Neural-network predictions for possibly hypothetical materials (not calculations).

We ran ML-r2SCAN+rVV10 on the (011) surface plane of Y₂Rh₂PtAuHg₂ (Pmmm) and found that its work function φ is 4.1 eV.